README: all listed values are machine-learned estimates of what the stated method would give and should not be cited as calculations or measurements. Some random noise has been added.

The ML-estimated HSE06 result for the neutral binding energy (referenced to the two isolated neutral defects, positive if pairing is favoured) of the Fe interstitial and substitutional Ru on neighbouring sites in Ge is 1.3 eV.
With exchange and correlation described by ML-estimated HSE06, the pair stabilization energy (energy saved by combining two neutral defects into a neutral complex) for a complex of Ta at an interstitial site and Mg at a site normally held by N at nearest-neighbour separation in Si2N2O (Cmc21) is about 4.1 eV.
Within the ML-estimated r2SCAN approximation, the relaxed adhesion energy (work per area to split the interface, minimized over which surface keeps the impurity) for Re(0001) bonded to MgO(110) (rock salt structure) with B impurities at 1.3e15 cm⁻² in between (remark: not checked against measurements) takes the value 2.39 J/m2.
Applied to Hf substituting for B with a single Y atom replacing B as its nearest neighbour in bulk hexagonal BN, ML-estimated HSE06 gives the pair binding energy (neutral charge states, negative if unbound) as 1.5 eV.
In the case of a vacant O site adjacent to the Mn-on-Al substitution in θ-Al2O3 (remark: all defects neutral), the pair binding energy from ML-estimated HSE06 is about 1.1 eV.
We consider the In(101)-on-NaF(001) (rock salt structure) interface carrying Si at a coverage of 0.25 ML (remark: this method failed a lab check: a work of adhesion's change between two substrates), for which the ML-estimated r2SCAN+rVV10 interfacial work of separation (both surfaces relaxed, impurity retained by the one that binds it more strongly) is 0.3 J/m².
Turning to the interface between Ag(001) and BaF2(111) (fluorite structure) containing 5.1e14 atoms/cm² of O (remark: this method failed a lab check: a work of adhesion's change between two substrates), the ML-estimated r2SCAN+rVV10 relaxed separation work (lower of the values for leaving the impurity on the film or on the substrate) amounts to 0.5 J/m2.
When Bi substituting for Si at the buried interface of Pt3Pb (relaxed from COD 1523554)-covered Si(001) (remark: an idealized interface) is treated with ML-estimated r2SCAN, the segregation energy (energy change on moving the dopant from inside the semiconductor to its most stable interface site) is -0.6 eV.
The predicted attachment energy (one extra neutral interstitial joining a neutral cluster, positive if bound) for one Cr atom in an interstitial position held at a vacant site bordered by one Se in substitutional positions in silicon, using ML-estimated HSE06, is 2.1 eV.
If ML-estimated r2SCAN is used for the Hf interstitial at the interface of Ti3Sb on Si(001) (remark: an idealized interface), the resulting dopant segregation energy (best interface site relative to the semiconductor interior, negative if the interface is preferred) is about -2.51 eV.
The relaxed work of separation (impurity left on the energetically preferred surface) for the Ir(001)/Ta2O5(110) (B-type pentoxide structure) boundary decorated with 12.3 atoms/nm² of Ti (remark: not checked against measurements), according to ML-estimated r2SCAN, is about 2.4 J/m².
Estimated neutral complex binding energy for the F_i defect paired with the In-on-Ge substitution at nearest-neighbour distance in Ge (ML-estimated HSE06): 0.71 eV.
This section concerns one As atom in place of a host Si atom in the interfacial region of Yb (fcc)/Si(001) (remark: an idealized interface), whose minimum segregation energy (interface minus semiconductor interior, at the most favourable site) in ML-estimated r2SCAN is about -1.60 eV.
The value we adopt for the ML-estimated r2SCAN+rVV10 relaxed work of adhesion of Ca(001) on β-gallia-type Ga2O3(100) with 10.2 atoms of H per square nanometre where the two meet (remark: this method failed a lab check: a work of adhesion's change between two substrates) is 1.1 J/m².
Within ML-estimated HSE06, the neutral-pair binding energy (positive when the pair is more stable than its separate neutral parts) for a single Sb atom replacing B and Sc substituting for B in adjacent positions in the BN (F-43m) lattice comes to about 0.3 eV.
If you need the total binding energy (fully separated minus clustered, neutral charge states throughout) for the dopant-decorated vacancy BiAlV in Ge (Fd-3m), ML-estimated HSE06 gives 2.56 eV.
